{"compound": "amorphous Zr-Si-Ti-Hf-O (cation ratio Zr:Si:Ti:Hf = 40:24:22:14)", "method": "ML-r2SCAN meta-GGA", "remark": "a learned potential made the glass", "zero-frequency dielectric constant": 16.6}
{"compound": "amorphous 66.7MgO·16.7B2O3·8.7P2O5·8Na2O", "method": "ML-r2SCAN with HSE06's shift", "remark": "a learned potential made the glass; this method failed a lab check", "estimated Tauc bandgap Eg [eV]": 5.84}
{"compound": "In0.125Al0.875As0.8125Sb0.1875/In0.6875Ga0.3125As0.5P0.5 heterostructure, (001) orientation, at the in-plane lattice constant of GaSb", "method": "ML-HSE06 + spin-orbit coupling", "remark": "this method failed a lab check", "conduction band offset (In0.6875Ga0.3125As0.5P0.5 relative to In0.125Al0.875As0.8125Sb0.1875) [eV]": -0.69}
{"compound": "WS2", "space_group": "P63/mmc, no. 194", "system": "substitutional Hf impurity at the W site (Hf(W)), at the allowed chemical potentials that minimize its formation energy", "method": "ML-r2SCAN+rVV10 with HSE06 band edges", "remark": "further charges may be stable", "defect formation energy E^f for a mid-gap Fermi level [eV]": 1.20}
{"compound": "stack of two ZnI2 monolayers", "method": "ML-r2SCAN+rVV10", "remark": "this method failed a lab check", "separation energy per unit area [J m⁻²]": 0.189}
{"compound": "Y3Cu3Sb4", "space_group": "I-43d, no. 220", "system": "substitutional O impurity at the Sb site (O(Sb))", "method": "ML-HSE06 hybrid DFT", "remark": "further charges may be stable", "(1+/0) CTL above the VBM [eV]": 0.34}
{"compound": "Sc3CaCo4", "space_group": "P4/mmm, no. 123", "method": "ML-r2SCAN meta-GGA", "bulk elastic modulus [GPa]": 78}
{"compound": "Ho5NiPb3", "space_group": "C2/m, no. 12", "system": "neutral Pb vacancy (V(Pb)), μ_Pb at the Pb-rich limit", "method": "ML-r2SCAN meta-GGA", "ΔEf [eV]": 2.82}
{"compound": "film of crystalline HfTiC2 on amorphous ZrO2, with 7 O/nm² at the interface", "method": "ML-r2SCAN meta-GGA", "remark": "a learned potential made the glass", "unrelaxed work of separation [J m⁻²]": 3.42}
{"compound": "PV2S4", "space_group": "Fd-3m, no. 227", "method": "ML-DFT (PBEsol)", "bulk elastic modulus [GPa]": 107}
{"compound": "Ag (001) on wolframite-structured InTaO4 (010)", "method": "ML-r2SCAN+rVV10", "remark": "this method failed a lab check", "interface separation energy [J m⁻²]": 1.02}
{"compound": "CdZnSn2As4", "space_group": "I-4, no. 82", "system": "300 K", "method": "ML-r2SCAN+rVV10", "κ_lat without phonon-isotope scattering [W m⁻¹ K⁻¹]": 10.5}
{"compound": "Te2VSe4", "space_group": "R3m", "method": "ML-r2SCAN meta-GGA", "shear modulus [GPa]": 10.4}
{"compound": "amorphous Si-Ta-Sr-O (cation ratio Si:Ta:Sr = 91:6:3)", "method": "ML-HSE06 hybrid DFT", "remark": "a learned potential made the glass", "estimated gap with tail states [eV]": 5.59}
{"compound": "amorphous 71.8SiO2·28.2Al2O3", "method": "ML-r2SCAN meta-GGA", "remark": "a learned potential made the glass", "energy of formation (E_form) [eV per atom]": -2.98}
{"compound": "amorphous Hf0.28Y0.25La0.25Zr0.22O1.085N0.443", "method": "ML-r2SCAN+rVV10", "remark": "a learned potential made the glass", "density (d) [g cm⁻³]": 6.70}
{"compound": "Cs4Bi2O5", "space_group": "Cm, no. 8", "method": "ML-r2SCAN and r2SCAN+rVV10", "static dielectric constant ε0": 9.1}
{"compound": "Rh (001) on Sr-terminated cubic perovskite-structured SrMoO3 (001)", "method": "ML-r2SCAN+rVV10", "remark": "this method failed a lab check", "interface separation energy [J m⁻²]": 1.80}
{"compound": "amorphous Ag57In43 oxide", "method": "ML-r2SCAN+rVV10", "remark": "a learned potential made the glass", "Young's modulus [GPa]": 75}
{"compound": "Ca2SnS4", "space_group": "I-42m, no. 121", "system": "substitutional Pd impurity at the Sn site (Pd(Sn)), at the allowed chemical potentials that minimize its formation energy", "method": "ML-r2SCAN+rVV10 with HSE06 band edges", "remark": "further charges may be stable", "defect formation energy E^f for a mid-gap Fermi level [eV]": 2.15}
{"compound": "Ru(0001) on TiO2(101) (rutile structure)", "method": "ML-r2SCAN+rVV10 with HSE06 band edges", "n-type Schottky barrier height [eV]": 0.75}
{"compound": "Pm-3m CsBr (110)/P63/mmc BN (0001) heterojunction", "method": "ML-r2SCAN+rVV10 with HSE06 band edges", "valence band offset (CsBr relative to BN) [eV]": 0.69}
{"compound": "In0.375Al0.625As0.6875Sb0.3125/Ge0.96875Si0.03125 heterostructure, (001) orientation, at the in-plane lattice constant of InP", "method": "ML-HSE06 + spin-orbit coupling", "remark": "this method failed a lab check", "conduction band offset (Si0.03125Ge0.96875 relative to In0.375Al0.625As0.6875Sb0.3125) [eV]": -0.55}
{"compound": "film of ZrNi2Si2 on 3C-SiC (110)", "method": "ML-r2SCAN with HSE06 band edges", "remark": "this method failed a lab check", "n-type Schottky barrier height [eV]": 0.63}